Estimates for ideal, clean interfaces

Task: estimate the estimated r²SCAN+rVV10 result for cubic BN(110) with a tetragonal CoPt(100) overlayer (remark: this method failed a lab check: work of separation).
Answer: work of separation (WoS) 2.76 J m⁻²

Task: estimate the estimated r²SCAN+rVV10 result for trigonal Ge2As2Te5(0001) with a hexagonal Sc2O2S(0001) overlayer.
Answer: work of separation (WoS) 0.26 J m⁻²

Q: What does estimated r²SCAN+rVV10 give for cubic NaCl(100) with an orthorhombic Ru5Si3(010) overlayer (remark: this method failed a lab check: work of separation)?
A: The work of separation (WoS) is 0.63 J m⁻².

Q: What does estimated r²SCAN+rVV10 give for cubic ScN(100) with a TiSi2(010) [Fddd] overlayer (remark: this method failed a lab check: work of separation)?
A: The work of separation (WoS) is 1.16 J m⁻².

Task: estimate the estimated r²SCAN+rVV10 result for tetragonal AgAlS2(101) with a cubic CsBr(110) overlayer.
Answer: work of separation (WoS) 0.54 J m⁻²

Task: estimate the estimated r²SCAN+rVV10 result for cubic TbZn(110) with a monoclinic Hf2Te(001) overlayer.
Answer: work of separation (WoS) 1.72 J m⁻²

Task: estimate the estimated r²SCAN+rVV10 result for Pm-3m YAg(100) on Pnma PdGe(011).
Answer: work of separation (WoS) 3.1 J m⁻²

Task: estimate the estimated r²SCAN+rVV10 result for I4/mcm CuAl2(101) on Fm-3m Co(110).
Answer: work of separation (WoS) 3.73 J m⁻²

Task: estimate the estimated r²SCAN+rVV10 result for orthorhombic BaPdS2(010) with a hexagonal MoC(10-10) overlayer (remark: this method failed a lab check: work of separation).
Answer: work of separation (WoS) 1.01 J m⁻²

Q: What does estimated r²SCAN+rVV10 give for tetragonal NbP(001) with a hexagonal ZrB2(11-20) overlayer?
A: The work of separation (WoS) is 4.13 J m⁻².

Q: What does estimated r²SCAN+rVV10 give for cubic Si(100) with a hexagonal La(0001) overlayer (remark: this method failed a lab check: work of separation)?
A: The work of separation (WoS) is 2.99 J m⁻².

Q: What does estimated r²SCAN+rVV10 give for a TiAl(101) coating on Nb-terminated 211 MAX-type Nb2AlC(0001) (remark: this method has passed no lab check, and failed one on pairs that react)?
A: The interfacial cleavage energy is 4.4 J m⁻².

Task: estimate the estimated r²SCAN+rVV10 result for C2/c Cu6Sn5(100) on Pm-3m YbHg(110).
Answer: work of separation (WoS) 2.03 J m⁻²

Q: What does estimated r²SCAN+rVV10 give for cubic SrSe(100) with a rhombohedral AgScO2(01-12) overlayer?
A: The work of separation (WoS) is 0.72 J m⁻².

Task: estimate the estimated r²SCAN+rVV10 result for trigonal CaMg2Sb2(0001) with a cubic YbHg(110) overlayer (remark: this method failed a lab check: work of separation).
Answer: work of separation (WoS) 1.17 J m⁻²

Q: What does estimated r²SCAN+rVV10 give for monoclinic LaVO4(010) with a rhombohedral RbDyO2(10-11) overlayer?
A: The work of separation (WoS) is 1.14 J m⁻².